| formula | space group | theory | absorptive part of the interband relative permittivity at 2 eV |
|---|---|---|---|
| IrZr2Ge2 | C2/m, #12 | ML-r²SCAN | 20 |
| Mn2SnS2 | R3m | ML-r²SCAN | 12 |